# Values estimated by a neural network

## Cs4CoAs2S8 (space group P-1)
ML-HSE06 results
estimated energy band gap: 2.9 eV

## ZrZn2Ge2 (space group P-3m1)
ML-HSE06 results
estimated energy band gap: 0.0 eV

## K2Sc3Te6 (space group C2/m)
ML-HSE06 results
estimated energy band gap: 0.0 eV

## KCu2OsBr8 (space group P-1)
ML-HSE06 results
estimated energy band gap: 0.8 eV

## Be7HgZn8S8Se8 (space group P1)
ML-DD-r2SCANH with spin-orbit coupling results
estimated energy band gap: 3.7 eV

## ZrCuPdGa (space group F-43m)
ML-HSE06 results
estimated energy band gap: 0.0 eV

## MgSi3B2C2 (space group P-3m1)
ML-HSE06 with spin-orbit coupling results
estimated energy band gap: 0.7 eV

## RbMnInF6 (space group Imma)
ML-HSE06 results
estimated energy band gap: 3.4 eV

## La2CuSi3RuO11 (space group P-1)
ML-HSE06 results
estimated energy band gap: 2.0 eV

## BaLaInSe3 (space group Cmcm)
ML-HSE06 results
estimated energy band gap: 1.9 eV

## UCd4Te3Se5 (space group Cm)
ML-HSE06 results
estimated energy band gap: 1.2 eV

## BaTeO3 (space group R3m)
ML-HSE06 results
estimated energy band gap: 3.1 eV